| Formula | Space group | Method | Remark | Predicted Eg [eV] |
|---|---|---|---|---|
| Mg2Na3KSi2S8 | P222, #16 | ML-HSE06 hybrid DFT | - | 4.31 |
| Zn8Zr14Ce2AsP7O32 | P3m1, #156 | ML-HSE06 hybrid DFT | - | 1.30 |
| LiPuO2(SiO4) | I41/amd | ML-HSE06 hybrid DFT | - | 3.13 |
| Ti2Te3S | C2/m | ML-HSE06 hybrid DFT | - | 0.00 |
| YZnKCl6 | P-31c, #163 | ML-HSE06 hybrid DFT | - | 6.02 |
| Ta2InN2 | P2_1/c, #14 | ML-HSE06 hybrid DFT | - | 0.00 |
| C20H22Ta2N2O8 | P-1, #2 | ML-HSE06 hybrid DFT | - | 3.42 |
| sodium hexafluorohafnate(IV) | P-31m, #162 | ML-HSE06 hybrid DFT | - | 9.66 |
| TlSi3F8 | P-1, #2 | ML-HSE06 hybrid DFT | - | 3.67 |
| C15H14INO | P21 | ML-HSE06 hybrid DFT | - | 3.95 |
| BeRaO2 | Cmce, #64 | ML-GW (G₀W₀@r2SCAN) | - | 5.85 |
| CaMgSiO4 | Pnma | ML-HSE06 hybrid DFT | - | 6.40 |
| BaAuY | P6_3mc, #186 | ML-HSE06 hybrid DFT | - | 0.00 |
| Ni2TaNb3N6 | C2/m | ML-HSE06 hybrid DFT | - | 0.00 |
| Ta8Ga7InSr16O48 | Fm-3m, #225 | ML-HSE06 hybrid DFT | - | 5.67 |
| ErYSe4 | Cm, #8 | ML-HSE06 hybrid DFT | 4f levels left out | 1.27 |
| thulium oxide selenide | P-3m1, #164 | ML-HSE06 hybrid DFT | 4f levels left out | 3.12 |
| FeLi4SbTe2O12 | P1, #1 | ML-HSE06 hybrid DFT | - | 3.46 |
| In4Sn3SbIr2Au14 | P-43m, #215 | ML-HSE06 hybrid DFT | - | 0.00 |
| Ga2NaAsSe2 | I-4m2, #119 | ML-DD-RSH-CAM with spin-orbit coupling | - | 1.86 |
| Ho3Cr5Ge4Mo3C3 | P4, #75 | ML-HSE06 hybrid DFT | 4f levels left out | 0.00 |
| Sn2GaH2O2F | C2/m, #12 | ML-GW (G₀W₀@r2SCAN) | - | 3.37 |
| alpha-triniobium octabromide | - | ML-HSE06 hybrid DFT | - | 1.02 |
| NbSnFeO6 | P-31c, #163 | ML-HSE06 hybrid DFT | - | 3.39 |